Properties predicted by machine learning for possibly hypothetical materials

Within ML-r2SCAN, rhombohedral ZnP2N4 (R-3) is found to have a Debye temperature of the mean phonon frequency of 1116 K.
Within ML-r2SCAN, cubic Al16Fe7Hf6 (Fm-3m) is found to have a Debye temperature of the mean phonon frequency of 446 K.
rhombohedral Ga2Mg3Se6 (R3) was studied in ML-r2SCAN+rVV10, where its Debye temperature of the mean phonon frequency equals 339 K.
Within ML-r2SCAN, NaTi3Ag2Bi3Te12 (P-1) is found to have a Debye temperature of the mean phonon frequency of 202 K.
Within ML-r2SCAN+rVV10, orthorhombic AlInBa2Te5 (Cmc2_1) is found to have a Debye temperature of the mean phonon frequency of 208 K.
trigonal Rh3Pt18Mg4Y11 (P3) was studied in ML-r2SCAN, where its Debye temperature of the mean phonon frequency equals 247 K.
Within ML-r2SCAN, rhombohedral SnZn4Ge (R-3m) is found to have a Debye temperature of the mean phonon frequency of 222 K.
B3MnN4 (R-3m) was studied in ML-r2SCAN, where its Debye temperature of the mean phonon frequency equals 1299 K.